Output of a DFT surrogate for materials that may not exist (not simulated directly)

formula; theory; remark; W_sep [J/m^2]
RuAl(110) on LaScO3(010) (orthorhombic perovskite structure); ML-r²SCAN+rVV10; this method failed a lab check; 1.52
ZnTiO3(10−14) (ilmenite type)/Ru(0001) interface; ML-r²SCAN+rVV10; this method failed a lab check; 1.70
PbF2(110) (fluorite type)/Ni(111) interface; ML-r²SCAN+rVV10; this method failed a lab check; 0.70
MoSi-terminated Mo5Si3(110) (W5Si3 type)/TiN(001) interface; ML-r²SCAN+rVV10; this method failed a lab check; 2.26